Estimated by a model fitted to DFT

surrogate r2SCAN meta-GGA predicts that As(i) diffusion in elemental silicon (Si) (+3 charge state) has a migration barrier of 1.31 eV.